Surrogate-model predictions

When interstitial iron next to substitutional nitrogen on the silicon site (Fe_i–N_Si) in 3C-silicon carbide (F-43m) is calculated with estimated HSE06, the E_b for N_Si[1+] + Fe_i[2+] -> (N_Si–Fe_i)[3+] (energy cost of separating the pair) is 0.03 eV.